The numbers that follow are not calculations or measurements: all are machine-learned estimates of what the specified method would give. Some random noise has been added.

The ML-hybrid DFT (HSE06) data give the E$_b$ for neutral pair from neutral constituents (positive = bound) for Sb on Ge's site next to interstitial Mn in zinc-blende SiGe (F-43m, an ordered alloy) as 0.6 eV.
Note that the ML-hybrid DFT (HSE06) interstitial trapping energy (energy before capture minus energy after, neutral charge states throughout) for one B atom in an interstitial position held at the vacancy-dopant cluster Mg2V in diamond-cubic Ge (Fd-3m, #227) is 2.87 eV.
For the Na_i defect added to a single BV defect in diamond-cubic Ge, we find the ML-hybrid DFT (HSE06) incremental binding energy (separate cluster and interstitial minus the combined complex, all neutral) to be 2.33 eV.
Checked the ML-hybrid DFT (HSE06) binding energy E_b (> 0 is attractive) for neutral defects for a nearest-neighbor Y_Si–Sc_Si pair in zinc blende SiGe (#216, compositionally ordered alloy) and got 1.4 eV.
Evaluating the Eb for neutral defects (energy cost of separating the pair) for Ta at an interstitial site next to Be at the Si position in zinc-blende Si0.5Ge0.5 (F-43m, an ordered alloy) with ML-hybrid DFT (HSE06) gives 2.0 eV.
Based on ML-hybrid DFT (HSE06), the incremental interstitial binding energy for the defect in diamond cubic Si (Fd-3m) made by adding a single Nb interstitial to a monovacancy with two Ge substituted in its first shell (remark: all defects neutral) is estimated at 2.8 eV.
The ML-hybrid DFT (HSE06) binding energy (neutral pair from neutral constituents, > 0 is attractive) for the (Y_Si–Wᵢ) defect complex in diamond cubic elemental silicon (Fd-3m) is 2.3 eV.
The entry for the (Sr_Si–Ni_Ge) defect complex in zinc-blende SiGe (chemically ordered alloy) records the ML-hybrid DFT (HSE06) pairing energy for neutral defects (positive if bound) as 1.8 eV.
Applied to the S-Zn pair (S_Ge–Zn_i) in diamond-cubic germanium, ML-hybrid DFT (HSE06) gives the E_bind (neutral pair from neutral constituents, positive if bound) as about 2.2 eV.
Going by ML-hybrid DFT (HSE06), the E_bind (neutral pair from neutral constituents, isolated defects minus complex) for a Sc interstitial defect complexed with an Al interstitial defect (Sc_i–Al_i) in Si should be 1.1 eV.
The ML-hybrid DFT (HSE06) value of the interstitial detachment energy (cost of moving the added interstitial far from the cluster, all species neutral) for the Cu_i defect attached to the B2V complex in Ge (germanium) is about 3.3 eV.
Result for Ru on Ge's site next to interstitial Hf in diamond-cubic Ge (Fd-3m), ML-hybrid DFT (HSE06) level, pairing energy (neutral defects, energy cost of separating the pair): 1.77 eV.
With ML-hybrid DFT (HSE06), the binding energy of the added interstitial for one S atom in an interstitial position added to a vacancy with one C on neighbouring lattice sites in diamond-cubic Ge (Fd$\bar{3}$m) (remark: all defects neutral) is 3.71 eV.
